Ag$_{7}$InS$_{21}$Se$_{2}$V$_{8}$ (Cmcm) (evaluated at temperature T = 300 K) was studied in ML-r²SCAN, where its phononic thermal diffusivity equals 0.64 mm²/s.

AsTi$_{4}$V (C2/c) was studied in ML-PBEsol, where its net spin moment equals 0.000 μB per atom.

PtRhTe$_{4}$ (P2/m) was studied in ML-r²SCAN, where its density of states at the Fermi level equals 0.262 per eV per atom.

Ag$_{3}$CeTe$_{3}$ (R$\bar{3}$) was studied in ML-r2SCAN+rVV10, where its effective mass of conduction electrons within the a–b plane equals 3.9 mₑ.

Within ML-r²SCAN, Mg$_{3}$RhSr$_{5}$V$_{2}$Zn$_{6}$ (P1) is found to have a smallest intraband plasma frequency of 1.47 eV.

CsLiMn$_{2}$Te$_{4}$ (I$\bar{4}$2m) was studied in ML-r2SCAN+rVV10, where its density equals 4.75 g cm⁻³.

CuCrAl2O7 (I-42d) was studied in ML-r2SCAN+U, where its vibrational Helmholtz free energy at 200 K equals 74.2 meV per atom.

P$_{3}$ScTe$_{6}$ (R$\bar{3}$m) was studied in ML-HSE06, where its estimated direct gap E$_{g}$,dir with spin-orbit coupling included equals 0.98 eV.